Li₂Pt₂As (C2/c)
functional: ML-r2SCAN meta-GGA
imaginary part of the interband dielectric function at 0.75 eV: 31.7

La₂PdAl₃Ge₄ (P4̄m2)
functional: ML-r2SCAN meta-GGA
imaginary part of the interband dielectric function at 0.75 eV: 42.6

Nb₇Mo₅ (Cmmm)
functional: ML-r2SCAN meta-GGA
imaginary part of the interband dielectric function at 0.75 eV: 37.2

TaPdCo (I4mm)
functional: ML-r2SCAN meta-GGA
imaginary part of the interband dielectric function at 0.75 eV: 28.7

Zr₄Mn₅CuN₅ (P4/mmm)
functional: ML-r2SCAN meta-GGA
imaginary part of the interband dielectric function at 0.75 eV: 30.4

SrRuPdSn₂ (I4̄m2)
functional: ML-r2SCAN meta-GGA
imaginary part of the interband dielectric function at 0.75 eV: 27.8

Y₃Ni₆Ga₂ (Im3̄m)
functional: ML-r2SCAN meta-GGA
imaginary part of the interband dielectric function at 0.75 eV: 48.2

TaIrY₂ (Pnma)
functional: ML-r2SCAN meta-GGA
imaginary part of the interband dielectric function at 0.75 eV: 42.7